Formula, Method, Remark, Result
"In0.5Ga0.5As0.5P0.5/MgSe0.25Te0.75 interface, coherently strained to (001)-oriented GaAs", ML-HSE06 with spin–orbit coupling, this method failed a lab check, conduction band lineup (MgSe0.25Te0.75 measured from In0.5Ga0.5As0.5P0.5) 0.48 eV
"InAs/In0.0625Al0.9375As0.75Sb0.25 interface, coherently strained to (001)-oriented InP", ML-HSE06 with spin–orbit coupling, this method failed a lab check, conduction band lineup (In0.0625Al0.9375As0.75Sb0.25 measured from InAs) 0.97 eV
"Al0.5625Ga0.4375P/AlAs0.125P0.875 interface, coherently strained to (001)-oriented AlP", ML-HSE06 with spin–orbit coupling, this method failed a lab check, conduction band lineup (AlAs0.125P0.875 measured from Al0.5625Ga0.4375P) -0.25 eV
"Al0.625Ga0.375P/GaAs interface, coherently strained to (001)-oriented GaP", ML-HSE06 with spin–orbit coupling, this method failed a lab check, conduction band lineup (GaAs measured from Al0.625Ga0.375P) 0.31 eV
"Al0.0625Ga0.9375As0.4375P0.5625/In0.5Al0.5P interface, coherently strained to (001)-oriented InP", ML-HSE06 with spin–orbit coupling, this method failed a lab check, conduction band lineup (In0.5Al0.5P measured from Al0.0625Ga0.9375As0.4375P0.5625) 0.14 eV
"Si0.09375Ge0.90625/Si0.75Ge0.25 interface, coherently strained to (110)-oriented Ge", ML-HSE06 with spin–orbit coupling, this method failed a lab check, conduction band lineup (Si0.75Ge0.25 measured from Si0.09375Ge0.90625) -0.30 eV
Al0.125Ga0.875As0.5625Sb0.4375/Zn0.875Mg0.125S0.3125Te0.6875 on InP(001), ML-HSE06 with spin–orbit coupling, this method failed a lab check, conduction band lineup (Zn0.875Mg0.125S0.3125Te0.6875 measured from Al0.125Ga0.875As0.5625Sb0.4375) 0.35 eV
"Al0.8125Ga0.1875As/MgS interface, coherently strained to (110)-oriented GaSb", ML-HSE06 with spin–orbit coupling, this method failed a lab check, conduction band lineup (MgS measured from Al0.8125Ga0.1875As) 0.30 eV
In0.125Ga0.875As0.9375P0.0625/In0.25Ga0.75As on InP(001), ML-HSE06 with spin–orbit coupling, this method failed a lab check, conduction band lineup (In0.25Ga0.75As measured from In0.125Ga0.875As0.9375P0.0625) -0.09 eV
"In0.8125Al0.1875As/In0.3125Ga0.6875P0.125Sb0.875 interface, coherently strained to (001)-oriented InP", ML-HSE06 with spin–orbit coupling, this method failed a lab check, conduction band lineup (In0.3125Ga0.6875P0.125Sb0.875 measured from In0.8125Al0.1875As) 0.58 eV
"Al0.25Ga0.75Sb/In0.1875Al0.8125As0.4375Sb0.5625 interface, coherently strained to (001)-oriented InAs", ML-HSE06 with spin–orbit coupling, this method failed a lab check, conduction band lineup (In0.1875Al0.8125As0.4375Sb0.5625 measured from Al0.25Ga0.75Sb) 0.07 eV
ZnO/In0.1875Al0.8125N on GaN(0001), ML-HSE06 with spin–orbit coupling, this method failed a lab check, conduction band lineup (In0.1875Al0.8125N measured from ZnO) 0.71 eV